Machine-learning estimates for known or invented materials (not first-principles results).

crystal & symmetry & system & functional & remark & ionisation energy [eV] \\
\hline
(13-1)-oriented RbSbTeSe surface & P1 & - & ML-r2SCAN+rVV10 & - & 4.53 \\
(20-3)-oriented Sr2CaMg4Be2N6 surface & Cm & - & ML-r2SCAN meta-GGA & - & 3.00 \\
(14-50)-oriented Ba6LiTlZn10Se17 surface & R3 & - & ML-r2SCAN+rVV10 & - & 5.00 \\
In3HfCN3 & Pm & (010) surface & ML-r2SCAN meta-GGA & - & 4.66 \\
(0001)-oriented CBr2F2 surface & R-3 & - & ML-r2SCAN+rVV10 & - & 7.33 \\
(10-11)-oriented Cs3Mn2H9 surface & P63/mmc & - & ML-r2SCAN+rVV10 & - & 2.67 \\
(101)-oriented LuAgS2 surface & Pnma & - & ML-r2SCAN meta-GGA & - & 5.57 \\
(11-1)-oriented Ca2MgSb2 surface & P21/c & - & ML-r2SCAN+rVV10 & - & 3.94 \\
Sr2DyTaO6 & P21/c & (100) surface & ML-r2SCAN meta-GGA & 4f levels left out & 5.61 \\
(101)-oriented BaSrMgS3 surface & Pnma & - & ML-r2SCAN meta-GGA & - & 4.81 \\
(001)-oriented SnN3Cl2 surface & P-1 & - & ML-r2SCAN+rVV10 & - & 7.31 \\
(100)-oriented Ba2Y2Se5 surface & Cmce & - & ML-r2SCAN+rVV10 & - & 4.57 \\
(0001)-oriented HgSnCl6 surface & P3112 & - & ML-r2SCAN+rVV10 & - & 8.12 \\
CaZrO3 & R3c & (11-20) surface & ML-r2SCAN meta-GGA & - & 6.21 \\
(11-20)-oriented Rb2MgZn2Si2H12 surface & R-3m & - & ML-r2SCAN meta-GGA & - & 5.48 \\
K2PaUO6 & Fm-3m & (210) surface & ML-r2SCAN meta-GGA & - & 3.07 \\
LiAlC & F-43m & (110) surface & ML-r2SCAN+rVV10 & - & 3.73 \\
(110)-oriented CuBS2 surface & I-42d & - & ML-DFT (PBEsol) & - & 5.49 \\
Cr3GaO6 & R-3 & (01-15) surface & ML-r2SCAN meta-GGA & - & 5.26 \\
BiSc3S6 & P21/m & (100) surface & ML-r2SCAN+rVV10 & - & 5.72 \\
(1-12)-oriented Be4Sn3Al5O16 surface & P-1 & - & ML-r2SCAN meta-GGA & - & 5.70 \\
(131)-oriented Ca3BeO4 surface & Cmmm & - & ML-r2SCAN+rVV10 & - & 4.21 \\
(101)-oriented BaTe3 surface & P-421m & - & ML-r2SCAN meta-GGA & - & 4.79 \\
(100)-oriented MgGeF6 surface & Fm-3m & - & ML-r2SCAN meta-GGA & - & 10.27 \\